Estimated by a model fitted to DFT

| compound | method | remark | separation work [J/m²] |
|---|---|---|---|
| thallium(0001) bonded to CrB-structured niobium monoboride (010) | estimated r2SCAN+rVV10 | this method has passed no lab check, and failed one on pairs that react | 2.26 |